ML estimates for materials that may not exist (not simulated directly).

| Crystal | Method | Remark | Shift in threshold voltage [V] |
|---|---|---|---|
| a-SiO2/(Ce,Ca)Ox/a-HfO2 (Ce:Ca = 75:25 in the interlayer) | ML-r²SCAN | a learned potential made the glass; this method failed a lab check; the HfO2 is largely crystalline | -0.55 |
| amorphous SiO2/HfO2 with an oxide layer of 50% Ba and 50% Tl | ML-r²SCAN | a learned potential made the glass; this method failed a lab check; the HfO2 is largely crystalline | -1.28 |
| a-SiO2/(Sc,P)Ox/a-HfO2 (Sc:P = 75:25 in the interlayer) | ML-r²SCAN | a learned potential made the glass; this method failed a lab check; the HfO2 is largely crystalline | -0.20 |
| a-SiO2/(V,Sc)Ox/a-HfO2 (V:Sc = 75:25 in the interlayer) | ML-r²SCAN | a learned potential made the glass; this method failed a lab check; the HfO2 is largely crystalline | -0.18 |
| a-SiO2/(Ag,Pm)Ox/a-HfO2 (Ag:Pm = 50:50 in the interlayer) | ML-r²SCAN | a learned potential made the glass; this method failed a lab check; the HfO2 is largely crystalline | -0.86 |
| a-SiO2/(La,Sr)Ox/a-HfO2 (La:Sr = 75:25 in the interlayer) | ML-r²SCAN | a learned potential made the glass; this method failed a lab check; the HfO2 is largely crystalline | -0.82 |
| a-SiO2/(P,Mg)Ox/a-HfO2 (P:Mg = 75:25 in the interlayer) | ML-r²SCAN | a learned potential made the glass; this method failed a lab check; the HfO2 is largely crystalline | -0.41 |
| a-SiO2/(Cd,Sc)Ox/a-HfO2 (Cd:Sc = 75:25 in the interlayer) | ML-r²SCAN | a learned potential made the glass; this method failed a lab check; the HfO2 is largely crystalline | -0.52 |
| a-SiO2/(Ca,Bi)Ox/a-HfO2 (Ca:Bi = 50:50 in the interlayer) | ML-r²SCAN | a learned potential made the glass; this method failed a lab check; the HfO2 is largely crystalline | -0.86 |
| amorphous SiO2/HfO2 with an oxide layer of 75% Sm and 25% B | ML-r²SCAN | a learned potential made the glass; this method failed a lab check; the HfO2 is largely crystalline | -0.40 |
| a-SiO2/(V,Y)Ox/a-HfO2 (V:Y = 75:25 in the interlayer) | ML-r²SCAN | a learned potential made the glass; this method failed a lab check; the HfO2 is largely crystalline | -0.22 |
| amorphous SiO2/HfO2 with an oxide layer of 50% Ge and 50% V | ML-r²SCAN | a learned potential made the glass; this method failed a lab check; the HfO2 is largely crystalline | -0.18 |
| a-SiO2/(Mo,Pa)Ox/a-HfO2 (Mo:Pa = 75:25 in the interlayer) | ML-r²SCAN | a learned potential made the glass; this method failed a lab check; the HfO2 is largely crystalline | -0.26 |
| a-SiO2/(Mg,Y)Ox/a-HfO2 (Mg:Y = 75:25 in the interlayer) | ML-r²SCAN | a learned potential made the glass; this method failed a lab check; the HfO2 is largely crystalline | -0.37 |
| a-SiO2/(P,Lu)Ox/a-HfO2 (P:Lu = 75:25 in the interlayer) | ML-r²SCAN | a learned potential made the glass; this method failed a lab check; the HfO2 is largely crystalline | -0.38 |
| amorphous SiO2/HfO2 with an oxide layer of 75% La and 25% Ce | ML-r²SCAN | a learned potential made the glass; this method failed a lab check; the HfO2 is largely crystalline | -0.58 |